ML estimates for possibly hypothetical materials

Ni2PrP2 in I4/mmm
functional: ML-r2SCAN
remark: 4f moments left out
d ln μ/d ln V of the magnetic moment μ: 1.1

Pd12CrNb3 in P6_3/mmc
functional: ML-r2SCAN
d ln μ/d ln V of the magnetic moment μ: 0.5

Ta3Os in Pmmn
functional: ML-r2SCAN
d ln μ/d ln V of the magnetic moment μ: 5.9

RuYbSr2O6 in P2_1/c
functional: ML-r2SCAN
d ln μ/d ln V of the magnetic moment μ: 0.1

PCo2Al8 in Immm
functional: ML-r2SCAN
d ln μ/d ln V of the magnetic moment μ: 3.8

BiCo2O6As in Pnma
functional: ML-r2SCAN
d ln μ/d ln V of the magnetic moment μ: 0.1

Ni28Co20V3B13 in P-6m2
functional: ML-r2SCAN
d ln μ/d ln V of the magnetic moment μ: 1.2

GaNi2ZnO6 in P1
functional: ML-r2SCAN+U
d ln μ/d ln V of the magnetic moment μ: 1.1

V2MnCoMg2Al2 in P-4m2
functional: ML-r2SCAN
d ln μ/d ln V of the magnetic moment μ: 1.6

NiCr2Ti3As6O24 in P1
functional: ML-r2SCAN+U
d ln μ/d ln V of the magnetic moment μ: 0.1

Mo2PdCdO7 in C2/c
functional: ML-r2SCAN
d ln μ/d ln V of the magnetic moment μ: 0.1

Li4CoNi3 in P4/mmm
functional: ML-r2SCAN
d ln μ/d ln V of the magnetic moment μ: 0.6

CrTl2F4 in P2_1/c
functional: ML-r2SCAN+U
d ln μ/d ln V of the magnetic moment μ: 0.0

V2DyYbO6 in P2_1
functional: ML-r2SCAN+U
remark: 4f moments left out
d ln μ/d ln V of the magnetic moment μ: 0.2

Rh3Ni3Ge2O16 in Cm
functional: ML-r2SCAN+U
d ln μ/d ln V of the magnetic moment μ: 1.0

Co12CrV3 in P4/mmm
functional: ML-r2SCAN
d ln μ/d ln V of the magnetic moment μ: 2.0

Rh2MnLa2 in Immm
functional: ML-r2SCAN
d ln μ/d ln V of the magnetic moment μ: 0.5

Sn4Ga5Mn16Ti15 in P4_2/mmc
functional: ML-r2SCAN
d ln μ/d ln V of the magnetic moment μ: 1.4

CsCrN6H18Br4O8 in R-3
functional: ML-r2SCAN+U+rVV10
d ln μ/d ln V of the magnetic moment μ: 0.0

Fe5GeOF10 in Pmn21
functional: ML-r2SCAN+U
d ln μ/d ln V of the magnetic moment μ: 0.0

CrCuSrSe3 in P2_1/m
functional: ML-r2SCAN
d ln μ/d ln V of the magnetic moment μ: 0.4

Rh2MnV in P4/mmm
functional: ML-r2SCAN
d ln μ/d ln V of the magnetic moment μ: 1.2

SnVCa in P4/nmm
functional: ML-r2SCAN
d ln μ/d ln V of the magnetic moment μ: 1.0